Values estimated by a neural network for real and hypothetical materials (not simulated directly)

Na$_3$PO$_4$ (Pmn2$_1$, #31) by ML-r2SCAN meta-GGA => mean electron mass 0.52 m_e